Machine-learning estimates for possibly hypothetical materials (not first-principles results):

ML-r²SCAN gives Au₂MgGeSe₂Te₂ (C2) an ωLO,max of 298 cm^-1.
ML-r²SCAN gives Sr₃In₄Sn₄P₆O₃₂ (C2) an ωLO,max of 1149 cm^-1.
ML-r²SCAN and HSE06 predicts that LaMg2Cr3S8 (R-3m) has an ωLO,max of 404 cm^-1.
ML-r²SCAN predicts that Sr₂BiAlO₅ (Pc) has an ωLO,max of 835 cm^-1.